Calculated results with some random noise added

At the approximate HSE06 level, the vacancy-vacancy pair (v(Ga)–v(N)) in wurtzite GaN (space group P6₃mc) shows a (0/+) donor level above the valence band of 1.57 eV.
According to approximate HSE06, F on O's site next to interstitial H in wurtzite ZnO (space group P63mc) (remark: F_O–H_i(+2) is lower with its parts further apart) has an E_b for E_F at the VBM (energy cost of separating the pair) of -0.52 eV.
At the approximate HSE06 level, Ge on Si's site next to Ti on Si's site in 4H-SiC (space group P63mc) shows an E_b for Ge(Si) (q = 0) + Ti(Si) (q = -1) ⇌ (Ge(Si)–Ti(Si)) (q = -1) (energy cost of separating the pair) of -0.19 eV.
According to approximate HSE06, the Sb-N pair (Sb(Si)–Nᵢ) in Si-I has a (+/2+) double donor level above the valence band of 0.34 eV.
According to approximate HSE06, migration of the F interstitial in diamond-cubic C (space group Fd-3m) (singly positive) (remark: The program warned of excitonic_instability at the lowest form or on the highest hop, so an electronic state may not be the lowest; At the highest saddle the closed shell isn't the lowest electronic state; If the spin changes on the way, to 2 unpaired electrons, the barrier in HSE06 could be as low as 4.49 eV) has a migration barrier in all three dimensions of 4.51 eV.
According to approximate HSE06, the C-Hf pair (C(O)–Hf(Al)) in alpha-Al₂O₃ has an E_b for C(O) (q = 0) + Hf(Al) (q = +1) ⇌ (C(O)–Hf(Al)) (q = +1) (energy cost of separating the pair) of 0.77 eV.
According to approximate HSE06, Al on Zr's site next to La on Hf's site in HfZrO4 (space group Pc) (an ordered alloy) (remark: the host may rearrange around Al_Zr–La_Hf(+2); the host may rearrange around Al_Zr(+1); the host may rearrange around La_Hf(+1)) has an E_b for Al(Zr) (q = +1) + La(Hf) (q = +1) ⇌ (Al(Zr)–La(Hf)) (q = +2) (energy cost of separating the pair) of 1.13 eV.
At the approximate HSE06 level, the S-Si pair (S(O)–Si(Hf)) in baddeleyite-type HfO₂ (remark: some electrons of S_O–Si_Hf(-2) may be the host's own; a level of S_O–Si_Hf may be missing) shows a (2-/0) transition level above the valence band of 5.09 eV.
At the approximate HSE06 level, the N-H pair (N(As)–Hᵢ) in zinc blende GaAs (space group F-43m) (remark: the host may rearrange around N_As–H_i(-1)) shows a (-/0) acceptor level below the conduction band of -0.46 eV.
According to approximate HSE06, Ca on Zr's site next to Mg on Zr's site in monoclinic ZrO2 (space group P21/c) (remark: the host may rearrange around Ca_Zr–Mg_Zr(0); the host may rearrange around Ca_Zr–Mg_Zr(-1)) has a (-/0) acceptor level below the conduction band of 4.03 eV.
At the approximate HSE06 level, the F-O pair (F(O)–O(N)) in sinoite (Si₂N₂O) shows an E_b for F(O) (q = -1) + O(N) (q = -1) ⇌ (F(O)–O(N)) (q = -2) (energy cost of separating the pair) of 0.55 eV.